README: all listed values are machine-learned estimates of what the stated method would give and should not be cited as calculations or measurements. Some random noise has been added.

In this work, the interfacial work of separation (both surfaces relaxed, impurity retained by the one that binds it more strongly) for an overlayer of Cu(111) on ilmenite-type ZnTiO3(0001) with Mn at 12.0 atoms per nm² at the buried interface (remark: this method failed a lab check: a work of adhesion's change between two substrates) at the estimated r2SCAN+rVV10 level is 2.2 J/m².
The estimated HSE06 binding energy (separated minus paired, all defects neutral) for the V_S defect adjacent to a single Au atom replacing W in monolayer WS2 is 1.9 eV.
The relaxed work of separation (impurity left on the energetically preferred surface) obtained with estimated r2SCAN for Au(001) in contact with HfSiO4(100) (zircon structure) across an interface containing 0.56 ML of O (remark: not checked against measurements) is 0.7 J/m².
Density functional theory with estimated HSE06 puts the binding energy (energy released when two neutral defects form a neutral pair) for a single S interstitial paired with an interstitial Ni atom at nearest-neighbour distance in HfSiO4 at 4.0 eV.
Note on Ag(001) on Al-ended Ti2AlC(0001) (211 MAX structure) with N impurities at 1.0e15 cm⁻² where the two meet (remark: this method has passed no lab check, and failed one on pairs that react): relaxed interfacial work of separation with estimated r2SCAN+rVV10 is about 2.0 J/m².
